Surrogate-model predictions

According to estimated HSE06 hybrid DFT, P replacing Si complexed with P replacing N in β-trisilicon tetranitride (space group P63/m, #176) has a complex binding energy (P_N⁰ + P_Si⁻ → (P_N–P_Si)⁻, positive = bound) of 1.69 eV.
According to surrogate HSE06 hybrid DFT, Si replacing Zr complexed with Mg replacing Zr in hafnium zirconate (space group Pc, #7) (alloy in an ordered configuration) has a complex binding energy (neutral pair from neutral constituents, positive = bound) of 1.41 eV.
At the surrogate HSE06 hybrid DFT level, Zn replacing Zr complexed with Si replacing Zr in monoclinic zirconium(IV) oxide shows a complex binding energy (Si_Zr⁰ + Zn_Zr⁰ → (Si_Zr–Zn_Zr)⁰, positive = bound) of 1.01 eV.
According to surrogate HSE06 hybrid DFT, a Na interstitial complexed with As replacing O in ceria (ceric oxide) (space group Fm-3m, #225) has a complex binding energy (As_O⁷⁺ + Na_i⁺ → (As_O–Na_i)⁸⁺, positive = bound) of -0.57 eV.